- Re (No. 194), dilute Y impurity: ML-r2SCAN heat of solution from its element 2.71 eV